Estimates, from a fitted model

Columns: ML-estimated index of refraction; ML-estimated enthalpy of formation [eV/atom]; ML-estimated band gap E_g [eV]; ML-estimated θ_D [K]
H$_2$CaS$_2$O$_8$ = 1.55, -1.8, 8.2, 380
Zn0.98Bi0.02O = 2.01, -1.8, 3.2, 410
NiV$_2$F$_{12}$ = 1.62, -2.6, 2.7, 320
NaH2AuCO5 = 1.73, -1.1, 2.9, 270
Sc$_{0.95}$Y$_{0.05}$PO$_4$ = 1.82, -3.3, 7.0, 690
Y$_2$Zr$_2$O$_7$ = 2.02, -3.8, 4.8, 580
C2/c K3Al5As6O24 = 1.61, -2.3, 5.3, 410
Cs$_3$Sn$_2$I$_{11}$ = 2.12, -1.0, 1.3, 97